Within ML-r2SCAN+rVV10 with HSE06 band edges, a tetragonal SrCu2O2(100)/cubic SrN2O6(110) heterostructure is found to have an E_v(SrCu2O2) - E_v(SrN2O6) of 4.07 eV.

Within ML-r2SCAN+rVV10 with HSE06 band edges, R-3m GeSb2Te4(0001) on Pnma BaCO3(001) is found to have an E_v(GeSb2Te4) - E_v(BaCO3) of 1.31 eV.

a monoclinic BiO2(100)/cubic NaF(100) heterostructure, coincidence cell 2 was studied in ML-r2SCAN+rVV10 with HSE06 band edges, where its E_v(BiO2) - E_v(NaF) equals 2.24 eV.

Within ML-r2SCAN+rVV10 with HSE06 band edges, a monoclinic Ga2Se3(010)/cubic Si(110) heterostructure is found to have an E_v(Ga2Se3) - E_v(Si) of -0.87 eV.

Within ML-r2SCAN+rVV10 with HSE06 band edges, a chalcopyrite MgGeAs2(001)/monoclinic In6S7(100) heterostructure is found to have an E_v(MgGeAs2) - E_v(In6S7) of -0.27 eV.

Within ML-r2SCAN+rVV10 with HSE06 band edges, a rhombohedral NaNO3(0001)/orthorhombic CaSc2O4(001) heterostructure is found to have an E_v(NaNO3) - E_v(CaSc2O4) of -1.63 eV.

a cubic C(111)/hexagonal MoTe2(0001) heterostructure was studied in ML-r2SCAN+rVV10 with HSE06 band edges, where its E_v(C) - E_v(MoTe2) equals -1.01 eV.

Within ML-r2SCAN+rVV10 with HSE06 band edges, a cubic Xe(111)/cubic SrMnO3(100) heterostructure is found to have an E_v(Xe) - E_v(SrMnO3) of -1.25 eV.

a zircon-type ZrSiO4(110)/orthorhombic RuAs2(101) heterostructure was studied in ML-r2SCAN+rVV10 with HSE06 band edges, where its E_v(ZrSiO4) - E_v(RuAs2) equals -3.99 eV.

Within ML-r2SCAN+rVV10 with HSE06 band edges, a cubic GaAs(110)/cubic Si(100) heterostructure is found to have an E_v(GaAs) - E_v(Si) of -0.03 eV.

a tetragonal InPS4(100)/tetragonal InGaSb2(112) [zincblende (110)] heterostructure was studied in ML-r2SCAN+rVV10 with HSE06 band edges, where its E_v(InPS4) - E_v(InGaSb2) equals -2.02 eV.

F-43m ZnS(111)A on Pm-3m KMnF3(111) was studied in ML-r2SCAN+rVV10 with HSE06 band edges, where its E_v(ZnS) - E_v(KMnF3) equals 0.48 eV.